Rough figures, taken from calculations and perturbed at random

Within approximate HSE06, substitutional Sb on the Sn sublattice next to interstitial H in rutile SnO2 is found to have a charge-conserving binding energy for Sb_Sn(+1) + H_i(+1) → Sb_Sn–H_i(+2) of -0.35 eV.
Within approximate HSE06, the V_La-H_i complex in hexagonal La2O3 (remark: the host may rearrange around v_La–H_i(0); the host may rearrange around v_La(0)) is found to have a neutral complex dissociation energy of 5.26 eV.
A Ga-on-Si substitution adjacent to a vanadium-on-Si substitution in 4H-SiC (P6_3mc) was studied in approximate HSE06, where its binding energy Eb (positive means attraction) for EF at the VBM equals 0.1 eV.
The Sn_Hf substitutional defect paired with the Hf vacancy at nearest-neighbour distance in monoclinic HfO2 (P21/c) was studied in approximate HSE06 (remark: some electrons of Sn_Hf–v_Hf(-6) may be the host's own; Sn_Hf–v_Hf(-6) may not be converged; Sn_Hf–v_Hf can rearrange into a lower defect; the host may rearrange around Sn_Hf–v_Hf(-6); v_Hf(-4) may not be converged), where its binding energy of the pair in charge state -6 equals -1.03 eV.
Cl at a site normally held by S paired with an interstitial H atom at nearest-neighbour distance in bulk 2H-MoS2 was studied in approximate HSE06, where its energy lowering upon pairing, Cl_S(+1) + H_i(+1) → Cl_S–H_i(+2) equals -0.56 eV.
Within approximate HSE06, the Si_Al-V_Al pair in α-Al2O3 (remark: Si_Al–v_Al(-4) may not be converged; Si_Al–v_Al can rearrange into a lower defect; v_Al can rearrange into a lower defect) is found to have a binding energy associated with Si_Al(-1) + v_Al(-3) → Si_Al–v_Al(-4) of -0.04 eV.
The C_O substitutional defect in the first coordination shell of a single N atom replacing O in monoclinic ZrO2 (P21/c) was studied in approximate HSE06 (remark: the host may rearrange around C_O(+4); a level of C_O–N_O may be missing), where its fixed-charge binding energy for C_O(+4) + N_O(-1) → C_O–N_O(+3) equals 3.05 eV.
A nearest-neighbor pair of a H interstitial and Mg on the Ga site in β-Ga2O3 was studied in approximate HSE06, where its binding energy for E_F pinned at mid-gap equals 0.59 eV.
Within approximate HSE06, an extra O atom between lattice sites paired with C occupying one Si site at nearest-neighbour distance in beta-Si3N4 (remark: C_Si–O_i(0) can rearrange into a lower defect; C_Si–O_i can rearrange into a lower defect) is found to have a complex binding energy, C_Si(0) + O_i(0) → C_Si–O_i(0) of 1.58 eV.
Within approximate HSE06, B at a site normally held by Mg as a nearest neighbour of Sc substituting for Mg in rock-salt MgO is found to have a binding energy of the pair in charge state +1 of 0.78 eV.
Within approximate HSE06, the B_Ge-V_Si complex in SiGe, ordered as zinc blende (the real alloy is random) is found to have a binding energy (positive if they attract) (B_Ge(-1) + v_Si(+1) + h⁺ → B_Ge–v_Si(+1)) of 0.46 eV.
Within approximate HSE06, a complex of nitrogen on the oxygen site and silicon at a hafnium site in hafnon, HfSiO4 is found to have a binding energy (positive if they attract) (N_O(-1) + Si_Hf(0) → N_O–Si_Hf(-1)) of 0.98 eV.